At the ML-r2SCAN+rVV10 level, amorphous Sb19Te32Se49 (remark: a learned potential made the glass) shows a modulus of elasticity of 18.6 GPa.

At the ML-hybrid DFT (HSE06) level, Cs₃MnPSe₇ (No. 2) shows an estimated E_gap of 1.68 eV.

At the ML-hybrid DFT (HSE06) level, K2BaMnTl4Cl12 (P-3m1) shows an ion-clamped dielectric constant of 2.98.

At the ML-DFT (r2SCAN) level, Ca8La16Zn7CdO40 (I4/mcm) (remark: without LO-TO splitting) shows a highest-frequency Γ mode without LO–TO splitting of 633 cm^-1.

At the ML-hybrid DFT (HSE06) level, YCuFe (No. 194) shows an estimated E_gap of 0.00 eV.

At the ML model of a dielectric-dependent hybrid with spin–orbit coupling level, the interface of Pb₀.₅Ba₀.₅HfO₃ with SrHf₀.₂₅Zr₀.₇₅O₃ on a (001) Sr₀.₅Ca₀.₅TiO₃ substrate (remark: this method failed a lab check) shows a conduction band offset (SrZr₀.₇₅Hf₀.₂₅O₃ relative to Ba₀.₅Pb₀.₅HfO₃) of 1.22 eV.

At the ML-hybrid DFT (HSE06) level, Be₃As₂ (No. 115) shows an estimated E_gap of 1.07 eV.

At the ML-r2SCAN+U level, Pa₆Mn₄Fe₂H₂₄O₃₃ (No. 156) shows a hole effective mass mh* of 14.5 m0.

At the ML-DFT (r2SCAN) level, Ca₂InSbO₆ (No. 14) (at T = 300 K) shows a κ_lat without phonon-isotope scattering of 5.1 W/(m·K).

At the ML-DFT (r2SCAN) level, Mg2NbN3 (P41) shows an average linear thermal expansivity at room temperature of 6.7 ×10⁻⁶ K⁻¹.

According to ML-DFT (r2SCAN), a dilute Y solute in Pd (Fm-3m) has a solution energy relative to the elemental solute of -3.40 eV.

According to ML-r2SCAN+rVV10, non-crystalline S₀.₄₈Se₀.₂₇Si₀.₂₅ (remark: a learned potential made the glass) has a modulus of elasticity of 11.2 GPa.

According to ML-DFT (r2SCAN), CsRbCaNbAsO₇ (No. 156) has an estimated E_gap of 3.65 eV.

At the ML-RPBE level, a (0 1 0)-oriented surface of Bi₃SnSe₆ (No. 11) shows a RPBE adsorption energy of CO of -0.06 eV.

According to ML-HSE06 with spin–orbit coupling, the interface of Ga₀.₃₇₅Al₀.₆₂₅N with Al₀.₆₈₇₅In₀.₃₁₂₅N on a (0001) GaN substrate (remark: this method failed a lab check) has a conduction band offset (In₀.₃₁₂₅Al₀.₆₈₇₅N relative to Al₀.₆₂₅Ga₀.₃₇₅N) of -0.97 eV.

According to ML-DFT (r2SCAN), amorphous La61Zr27Ba12 oxide (remark: a learned potential made the glass) has a static relative permittivity of 23.9.

At the ML-DFT (r2SCAN) level, ordered Mg₀.₅Cd₀.₅O (No. 166) shows an average LTC at room temperature excluding isotope scattering, from r2SCAN Boltzmann transport calculations of 9.3 W/(m·K).

According to ML-DFT (r2SCAN), a (1 0 -1)-oriented surface of Ba₁₂Pd₅Pt (No. 12) has a hydrogen adsorption energy calculated with the r²SCAN functional of -0.52 eV.

At the ML-DFT (r2SCAN) level, Zn₃P₂ (No. 206) shows a low-frequency dielectric constant of 23.4.

At the ML-r2SCAN+rVV10 level, non-crystalline Zr₀.₉₃La₀.₀₇Ox (remark: a learned potential made the glass) shows a modulus of elasticity of 135 GPa.

According to ML-DFT (r2SCAN), an YB₁₂ contact to InAlP₂(001) has a γ_int of 1.30 J/m².

According to ML-DFT (r2SCAN), crystalline Mn₃Pt on a-ZrO₂ (remark: a learned potential made the glass) has an unrelaxed work of separation of 2.52 J/m².

At the ML-r2SCAN+U level, Sr₂WO₅ (No. 19) shows an electron effective mass m* of 4.2 m0.

According to ML-DFT (r2SCAN), La₃Mg₂Ag (No. 65) has a shear modulus μ of 17.4 GPa.